Machine-learned estimates follow: all values approximate what the named method would give, and none is a calculation or measurement. Some random noise has been added.

The ML-estimated HSE06 number for the binding energy of the complex for neutral pair from neutral constituents (positive = bound) of Mn_{i}–Mn_{i} in silicon (Si) is 1.2 eV.
For the dopant-decorated vacancy MgPV in diamond-cubic germanium, the ML-estimated HSE06 total complex binding energy (summed formation energies of the neutral constituents minus that of the neutral cluster) is about 3.27 eV.
Checked the ML-estimated HSE06 pairing energy (positive means attraction) for neutral defects for the (Ta_Ge–Li_Ge) defect complex in α-Ge and got 2.41 eV.
The value we adopt for the ML-estimated HSE06 pairing energy for neutral pair from neutral constituents (positive if bound) of a nearest-neighbor V(Si)–Mg(Ge) pair in zinc blende SiGe (alloy in an ordered configuration) is 2.34 eV.
The ML-estimated HSE06 total binding energy (energy released on assembling the neutral cluster from isolated neutral defects) for a cluster of one C and two Te substituted next to a vacancy in germanium is 5.4 eV.
The incremental interstitial binding energy for the molybdenum interstitial trapped by a vacancy whose nearest neighbours include one S in diamond cubic silicon (Fd3̄m) (remark: all defects neutral), according to ML-estimated HSE06, is 2.5 eV.
Evaluating the interstitial detachment energy (cost of moving the added interstitial far from the cluster, all species neutral) for the dopant-decorated vacancy BiV in Si-I with the platinum interstitial attached with ML-estimated HSE06 gives about 4.17 eV.
Entry for a pair made of interstitial W and Se on the Si site (W_i–Se_Si) in zinc-blende Si0.5Ge0.5 (an ordered alloy): ML-estimated HSE06 binding energy Eb for neutral defects (> 0 is attractive) = 0.68 eV.
The short answer is that the ML-estimated HSE06 association energy (> 0 is attractive) for neutral defects for the Pd_{Ge}–v_{Ge} center in Ge is 1.8 eV.
In the case of substitutional B neighboring substitutional Ni (B_{Si}–Ni_{Si}) in Si (elemental silicon), the binding energy (positive if they attract) (between neutral defects) from ML-estimated HSE06 is 0.6 eV.
